Predictions of a model fitted to DFT for known or invented materials (not simulated directly)

Task: estimate the ML-r2SCAN+rVV10 result for amorphous Si₀.₆₅Al₀.₃₅O₁.₅₄N₀.₁₉ (remark: a learned potential made the glass).
Answer: volumetric mass density 2.56 g/cm³

Task: estimate the ML-r2SCAN+rVV10 result for amorphous SnO₂-ZnO-SiO₂ (molar ratio 71:24:5) (remark: a learned potential made the glass).
Answer: volumetric mass density 6.22 g/cm³

Task: estimate the ML-r2SCAN+rVV10 result for amorphous Ge₃₉Te₃₅Bi₂₆ (remark: a learned potential made the glass).
Answer: volumetric mass density 6.19 g/cm³

Task: estimate the ML-r2SCAN+rVV10 result for amorphous SiO₂-K₂O-Na₂O (molar ratio 76.5:12.3:11.1) (remark: a learned potential made the glass).
Answer: volumetric mass density 2.27 g/cm³

Q: What does ML-r2SCAN+rVV10 give for amorphous SiO₂-Li₂O (molar ratio 67.5:32.5) (remark: a learned potential made the glass)?
A: The volumetric mass density is 2.36 g/cm³.

Task: estimate the ML-DFT-r2SCAN result for amorphous Co₇₃Si₁₆P₁₁ (remark: a learned potential made the glass).
Answer: volumetric mass density 7.75 g/cm³

Q: What does ML-r2SCAN+rVV10 give for amorphous S₅₄La₂₇P₁₉ (remark: a learned potential made the glass)?
A: The volumetric mass density is 4.56 g/cm³.

Q: What does ML-DFT-r2SCAN give for amorphous Fe₇₃N₁₆B₁₁ (remark: a learned potential made the glass)?
A: The volumetric mass density is 7.10 g/cm³.

Task: estimate the ML-r2SCAN+rVV10 result for amorphous Hf63Y30Zn7 oxide (remark: a learned potential made the glass).
Answer: volumetric mass density 8.06 g/cm³

Q: What does ML-r2SCAN+rVV10 give for amorphous Ga₂O₃-SnO₂-La₂O₃-SiO₂ (molar ratio 33.8:52.1:7:7) (remark: a learned potential made the glass)?
A: The volumetric mass density is 5.82 g/cm³.

Task: estimate the ML-r2SCAN+rVV10 result for amorphous Ni58Ca42 oxide (remark: a learned potential made the glass).
Answer: volumetric mass density 4.29 g/cm³

Task: estimate the ML-r2SCAN+rVV10 result for amorphous HfO₂-ZrO₂-TiO₂ (molar ratio 81:13:6) (remark: a learned potential made the glass).
Answer: volumetric mass density 8.70 g/cm³

Q: What does ML-DFT-r2SCAN give for amorphous Co₈₉B₉Si₂ (remark: a learned potential made the glass)?
A: The volumetric mass density is 8.59 g/cm³.

Task: estimate the ML-r2SCAN+rVV10 result for amorphous Ge10Se79Te11 (remark: a learned potential made the glass).
Answer: volumetric mass density 4.41 g/cm³

Task: estimate the ML-r2SCAN+rVV10 result for amorphous Ta₂O₅-Al₂O₃-GeO₂-SrO (molar ratio 31.5:26:25.2:17.3) (remark: a learned potential made the glass).
Answer: volumetric mass density 5.67 g/cm³

Task: estimate the ML-DFT-r2SCAN result for amorphous Co₄₇B₁₈Mo₁₈P₁₇ (remark: a learned potential made the glass).
Answer: volumetric mass density 8.03 g/cm³